Within ML-r²SCAN with HSE06's shift, amorphous niobium zirconium boron oxide (Nb0.61Zr0.23B0.16O2.225) (remark: a learned potential made the glass; this method failed a lab check) is found to have a predicted E_Tauc of 4.3 eV.
Within ML-r²SCAN with HSE06's shift, amorphous tantalum hafnium oxide (Ta0.76Hf0.24O2.38) (remark: a learned potential made the glass; this method failed a lab check) is found to have a predicted E_Tauc of 4.7 eV.
amorphous Si74Sn26 oxide was studied in ML-r²SCAN with HSE06's shift (remark: a learned potential made the glass; this method failed a lab check), where its predicted E_Tauc equals 4.5 eV.
Within ML-r²SCAN with HSE06's shift, amorphous Se-Ge-P (19 at.% Ge and 4 at.% P, balance Se) (remark: a learned potential made the glass; this method failed a lab check) is found to have a predicted E_Tauc of 1.7 eV.
amorphous aluminum tin tungsten oxide (Al0.71Sn0.24W0.05O1.695) was studied in ML-r²SCAN with HSE06's shift (remark: a learned potential made the glass; this method failed a lab check), where its predicted E_Tauc equals 4.1 eV.
amorphous Se-S-Mg (10 at.% S and 9 at.% Mg, balance Se) was studied in ML-r²SCAN with HSE06's shift (remark: a learned potential made the glass; this method failed a lab check), where its predicted E_Tauc equals 1.5 eV.
amorphous Se-Ge-Si-B (20 at.% Ge, 15 at.% Si and 14 at.% B, balance Se) was studied in ML-r²SCAN with HSE06's shift (remark: a learned potential made the glass; this method failed a lab check), where its predicted E_Tauc equals 1.5 eV.
amorphous Se-Te-Ta (20 at.% Te and 11 at.% Ta, balance Se) was studied in ML-r²SCAN with HSE06's shift (remark: a learned potential made the glass; this method failed a lab check), where its predicted E_Tauc equals 1.1 eV.
Within ML-r²SCAN with HSE06's shift, amorphous barium niobium silicon aluminum oxide (Ba0.51Nb0.25Si0.13Al0.11O1.56) (remark: a learned potential made the glass; this method failed a lab check) is found to have a predicted E_Tauc of 4.9 eV.
Within ML-r²SCAN with HSE06's shift, amorphous Te-In-Si-Se (26 at.% In, 21 at.% Si and 15 at.% Se, balance Te) (remark: a learned potential made the glass; this method failed a lab check) is found to have a predicted E_Tauc of 1.0 eV.
Within ML-r²SCAN with HSE06's shift, amorphous Zr68Ti20Hf7Si5 oxide (remark: a learned potential made the glass; this method failed a lab check) is found to have a predicted E_Tauc of 4.4 eV.
Within ML-r²SCAN with HSE06's shift, amorphous Al72Si14Y7La7 oxide (remark: a learned potential made the glass; this method failed a lab check) is found to have a predicted E_Tauc of 6.3 eV.
Within ML-r²SCAN with HSE06's shift, amorphous Se-Ga-S (20 at.% Ga and 16 at.% S, balance Se) (remark: a learned potential made the glass; this method failed a lab check) is found to have a predicted E_Tauc of 1.4 eV.
amorphous niobium hafnium oxide (Nb0.79Hf0.21O2.395) was studied in ML-r²SCAN with HSE06's shift (remark: a learned potential made the glass; this method failed a lab check), where its predicted E_Tauc equals 4.2 eV.
amorphous TaTiON (24.4 at.% Ta, 7.7 at.% Ti, 50.9 at.% O and 17 at.% N) was studied in ML-r²SCAN with HSE06's shift (remark: a learned potential made the glass; this method failed a lab check), where its predicted E_Tauc equals 3.5 eV.
amorphous ZrSiON (25.7 at.% Zr, 9 at.% Si, 56.8 at.% O and 8.5 at.% N) was studied in ML-r²SCAN with HSE06's shift (remark: a learned potential made the glass; this method failed a lab check), where its predicted E_Tauc equals 4.2 eV.
amorphous Al59W41 oxide was studied in ML-r²SCAN with HSE06's shift (remark: a learned potential made the glass; this method failed a lab check), where its predicted E_Tauc equals 4.3 eV.
amorphous yttrium silicon oxide (Y0.67Si0.33O1.665) was studied in ML-r²SCAN with HSE06's shift (remark: a learned potential made the glass; this method failed a lab check), where its predicted E_Tauc equals 5.9 eV.
amorphous Ge40Si4Sb56 was studied in ML-r²SCAN with HSE06's shift (remark: a learned potential made the glass; this method failed a lab check), where its predicted E_Tauc equals 0.3 eV.
Within ML-r²SCAN with HSE06's shift, amorphous Ta57Ir31Y12 oxide (remark: a learned potential made the glass; this method failed a lab check) is found to have a predicted E_Tauc of 4.1 eV.
amorphous Cr91La9 oxynitride with 41% N was studied in ML-r²SCAN with HSE06's shift (remark: a learned potential made the glass; this method failed a lab check), where its predicted E_Tauc equals 3.1 eV.
amorphous Si71Al22Co7 oxide was studied in ML-r²SCAN with HSE06's shift (remark: a learned potential made the glass; this method failed a lab check), where its predicted E_Tauc equals 5.3 eV.
Within ML-r²SCAN with HSE06's shift, amorphous Te-S-Ti (38 at.% S and 18 at.% Ti, balance Te) (remark: a learned potential made the glass; this method failed a lab check) is found to have a predicted E_Tauc of 0.9 eV.
Within ML-r²SCAN with HSE06's shift, amorphous aluminum hafnium tantalum oxide (Al0.53Hf0.32Ta0.15O1.81) (remark: a learned potential made the glass; this method failed a lab check) is found to have a predicted E_Tauc of 5.1 eV.